# A fitted model's guesses for possibly hypothetical materials (not first-principles results)

| formula | space group | functional | largest clamped film e31f [C/m²] |
|---|---|---|---|
| CaMgS2 | I-42d | ML-r2SCAN meta-GGA | 0.97 |
| Ca14V7Ru3O40 | Pm | ML-r2SCAN+U and HSE06 | 0.38 |
| B3GaP4 | P-43m | ML-r2SCAN meta-GGA | 0.156 |
| SrBeS2 | I-42d | ML-r2SCAN meta-GGA | 0.87 |
| Na2Sr2(CO3)3 | I2_13 | ML-r2SCAN meta-GGA | 0.155 |
| Sr2SnTe4 | Ama2 | ML-r2SCAN+rVV10 and r2SCAN | 0.78 |
| SrMn3O6 | R3 | ML-r2SCAN+U and HSE06 | 0.58 |
| CaMnF6 | R3m | ML-r2SCAN+U and HSE06 | 0.128 |
| Y16MnGa15O48 | P1 | ML-r2SCAN meta-GGA | 0.57 |
| Rb2NaInP2 | P23 | ML-r2SCAN+rVV10 and r2SCAN | 0.080 |
| CdBeSe2 | Pmc2_1 | ML-r2SCAN meta-GGA | 0.147 |
| Cs2Mg2CdS5 | I-42d | ML-r2SCAN meta-GGA | 0.246 |
| YScC2O6F2 | P1 | ML-r2SCAN meta-GGA | 0.67 |
| MnAl2SeS3 | P1 | ML-r2SCAN and HSE06 | 0.236 |
| TcW2Cl10 | Cc | ML-r2SCAN+U+rVV10 and HSE06 | 0.041 |
| Zn8Fe2O11 | P2 | ML-r2SCAN+U and HSE06 | 0.56 |
| LiH2PO4 | Pna21 | ML-r2SCAN meta-GGA | 0.205 |
| SrB4O7 (strontium tetraborate) | Pmn2_1 | ML-r2SCAN meta-GGA | 0.61 |
| MgTiNi2As2 | I-42d | ML-r2SCAN meta-GGA | 0.219 |
| MnFeTeSe | F-43m | ML-r2SCAN meta-GGA | 0.105 |
| Ra3Bi4O9 | R3 | ML-r2SCAN meta-GGA | 1.30 |
| Mg12PoTeSe3S7 | P1 | ML-r2SCAN meta-GGA | 0.294 |
| KCu2NbTe4 | Ama2 | ML-r2SCAN+rVV10 and r2SCAN | 0.263 |
| Ru3Sr3WO6(PO4)2 | P321 | ML-r2SCAN meta-GGA | 0.61 |